Machine-learning estimates, not calculations

ML-predicted HSE06 hybrid DFT predicts that Cu on Hf's site next to Nb on Hf's site in monoclinic HfO2 [P21/c] has a binding energy for (Cu_Hf–Nb_Hf)⁻² from Cu_Hf⁻³ + Nb_Hf⁺¹ (positive if bound) of 1.07 eV. estimated HSE06 hybrid DFT predicts that the Ge_Si-Mg_C complex in 4H-SiC has a binding energy for E_F = E_v + E_g/2 (positive if bound) of 0.23 eV. surrogate HSE06 hybrid DFT gives P on O's site next to Zn on Y's site in cubic Y2O3 [Ia-3] (remark: shallow levels aren't counted) a trap level E_t − E_v (+2/0) of 2.91 eV. ML-estimated HSE06 hybrid DFT predicts that the Y_Ge-Hᵢ complex in zinc-blende SiGe (ordered alloy phase) has a binding energy for (Y_Ge–Hᵢ)⁰ from Y_Ge⁻¹ + Hᵢ⁺¹ (positive if bound) of 1.03 eV. surrogate HSE06 hybrid DFT gives Al on Sc's site next to Y on Sc's site in cubic Sc2O3 [Ia-3] (remark: shallow levels aren't counted) a trap level E_t − E_v (0/−1) of 5.6 eV. ML-estimated r2SCAN meta-GGA predicts that Zr migration by the interstitial mechanism in Cu2O [Pn-3m] (cuprite, charge +1) has a migration barrier of 0.68 eV. ML-predicted HSE06 hybrid DFT predicts that the Al_W-Va_W complex in 2H-WSe₂ [P6₃/mmc] has a binding energy for p-type limit, E_F = E_v (positive if bound) of 1.34 eV. estimated HSE06 hybrid DFT predicts that S on O's site next to Sr on Zr's site in HfZrO4 [Pc] (an ordered alloy) has a binding energy for neutral defects (positive if bound) of 3 eV. ML-HSE06 hybrid DFT gives the Va_Ca-Niᵢ complex in CaF₂ [Fm3̄m] a binding energy for (Va_Ca–Niᵢ)⁻¹ from Va_Ca⁻² + Niᵢ⁺¹ (positive if bound) of 1.96 eV. ML-estimated HSE06 hybrid DFT predicts that Cu on La's site next to Ge on La's site in rhombohedral LaAlO3 [R-3c] has a binding energy for (Cu_La–Ge_La)⁻¹ from Cu_La⁻² + Ge_La⁺¹ (positive if bound) of 0.68 eV. estimated HSE06 hybrid DFT predicts that Te on O's site next to interstitial Cu in wurtzite BeO [P63mc] (remark: shallow levels aren't counted) has a trap depth E_c − E_t (−1/−2) of 0.29 eV. ML-predicted HSE06 hybrid DFT predicts that P on In's site next to interstitial O in InGaZnO4 [P2/m] (an ordered alloy) has a binding energy for E_F = E_v + E_g/2 (positive if bound) of 0.45 eV.